Estimated by a model fitted to DFT

anatase (titanium(IV) oxide), zinc–magnesium complex (ZnTi–MgTi) | surrogate DFT-HSE06 (remark: shallow levels aren't counted) | E_c − ε(0/2-) 2.36 eV
bixbyite In2O3 (space group Ia-3), interstitial Cu next to interstitial vanadium (V, which isn't a vacancy) | estimated DFT-HSE06 (remark: shallow levels aren't counted) | ε(2+/+) − E_v 2.43 eV